Estimates for ideal, clean interfaces

ML-predicted r²SCAN+rVV10 gives Ta4N5(001) on Rh(111) an ideal work of separation (W_sep) of 3.77 J/m². ML-predicted r²SCAN+rVV10 gives ErMg(100) on Mo2N(001) an ideal work of separation (W_sep) of 3.12 J/m². ML-predicted r²SCAN+rVV10 gives CoGa(111) on Os(0001) an ideal work of separation (W_sep) of 4.63 J/m². ML-predicted r²SCAN+rVV10 predicts that R-3m Ti8C5(0001) on Fm-3m GdSb(100) has an ideal work of separation (W_sep) of 2.82 J/m².